crystal & space group & case & theory & remark & result \\
\hline
Ni$_{3}$NbO$_{6}$ & C2/c, No. 15 & - & ML-r²SCAN+U & - & bulk modulus K 163 GPa \\
BaMgSn2Si & I4mm & - & ML-r2SCAN & - & modulus of rigidity 20.1 GPa \\
MnCoO$_{2}$ & P2$_{1}$/m, No. 11 & - & ML-r²SCAN+U and HSE06 & - & low-frequency dielectric constant 13.9 \\
Ag$_{3}$Sn$_{2}$GeP$_{3}$ & P2/m, No. 10 & - & ML-vdW-DF3-opt2 & - & ΔE$_{f}$ 0.02 eV/atom \\
Pb3ZrTi2O9 & Cm & Nb on Zr's site & ML-r²SCAN with HSE06 band edges & further charges may be stable & transition level ε(0/+) measured from the VBM 2.97 eV \\
TaNb$_{2}$Ir$_{3}$ & P4/mmm, No. 123 & - & ML-r2SCAN & - & bulk modulus K 284 GPa \\
H in Cu at 750 K & - & - & ML-r2SCAN & - & intergranular segregation free energy -0.20 eV \\
Eu$_{8}$PtAs$_{3}$Te$_{4}$ & R$\bar{3}$m, No. 166 & - & ML-r²SCAN+rVV10 & - & ΔE$_{f}$ -1.63 eV/atom \\